Approximate values: calculated results with some random noise added.

Approximate PBE0 puts the acceptor ionization energy (0/−) for C on N's site next to Hf on Al's site in wurtzite AlN (P63mc) at 5.9 eV.
Density functional theory with approximate DFT (r2SCAN) puts the lowest energy found at a separation of 5.08 Å relative to the nearest-neighbor pair (charge state 0) for a nearest-neighbor W_Mo–Va_S pair in 2H-molybdenum disulfide (P63/mmc) at -0.07 eV.
Using approximate DFT (r2SCAN), we find that the binding energy between a solute atom and a vacancy (positive if favourable) for Au migration by the vacancy mechanism in Rh (Fm-3m, fcc, on Rh's site, paired with a vacancy of Rh) is 0.20 eV.
For the Em (3D) of Mg migration by the interstitial mechanism in BN (F-43m, zinc-blende, charge +2), approximate hybrid DFT (HSE06) yields 1.11 eV.
Using approximate r2SCAN+rVV10 with HSE06 band edges, we find that the n-type SBH for the LiGaO2(100)–Cu(111) interface is about 2.09 eV.
Approximate hybrid DFT (HSE06) E(solute at interface) − E(solute in bulk GaAs) for magnesium substituted for gallium or indium at the interface between In0.5Ga0.5P and the GaAs(001) substrate (1.56×10¹⁴ per cm²): about -0.14 eV.
In the case of the Si0.75Ge0.25/Si(110) heterojunction with Be on an interfacial Ge or Si site (1.19×10¹⁴ per cm²) (remark: the alloy is an ordered stand-in), the E(solute at interface) − E(solute in bulk Si0.75Ge0.25) from approximate hybrid DFT (HSE06) is 0.1 eV.
If you need the work of separation for I4/mcm Mo2B(101) grown on Fm-3m YPo(100), approximate r2SCAN+rVV10 gives 2.56 J m⁻².
Checked the approximate dielectric-dependent hybrid + SOC conduction band step from β-AlIn0.5Ga0.5O3 to β-Ga2O3 for a β-AlGa0.5In0.5O3/β-Ga2O3 heterostructure, coherently strained to (−201)-oriented β-Al0.25Ga1.75O3 and got 0.0 eV.
Applied to Al on Ti's site next to Na on Sr's site in tetragonal SrTiO3 (I4/mcm) (remark: sensitive to the host's soft mode; the perfect host can distort, which the reference lacks), approximate hybrid DFT (HSE06) gives the metastable (−/2−) defect level below the bottom of the conduction band as about 2.56 eV.
With approximate r2SCAN (Ansatz, on a learned potential's structure, coarse mesh), the segregation energy per defect for a (21-30) grain boundary in Ru with C in hole 1 is about -1.6 eV.
In this work, the energy at the top of the highest solute-atom jump for C migration by the vacancy mechanism in Al2O3 (R-3c, corundum, on O's site, paired with a vacancy of O, charge -2) (remark: At the highest saddle the closed shell isn't the lowest electronic state) at the approximate hybrid DFT (HSE06) level is 3.4 eV.
Using approximate DFT (r2SCAN), we find that the interfacial segregation energy (Si bulk reference) for interstitial copper at the interface of germanium grown on (001)-oriented silicon (1.69×10¹⁴ per cm²) (remark: another sort of site lies lower) is about -0.01 eV.
The approximate r2SCAN+rVV10 with HSE06 band edges data give the valence band step from CdS to Cs2HgO2 for the I4/mmm Cs2HgO2(001)/F-43m CdS(110) heterointerface as 1.58 eV.
According to approximate DFT (r2SCAN), the grain-boundary segregation free energy ΔG_seg for Pd in the Ru matrix (T = 500 K) equals about -0.48 eV.
Note on R-3 ZnSnF6(01-12) on P42/nmc ZrO2(100): conduction band step from ZrO2 to ZnSnF6 with approximate r2SCAN+rVV10 with HSE06 band edges is about -4.27 eV.
[approximate r2SCAN (VASP, relaxed, spin orbit: False)] The electron barrier height shift for a-Ti0.33Si0.67/Si interface model 2 with In_Si in plane 2 (site 1, 4 Si in the first shell) is about 0.21 eV.
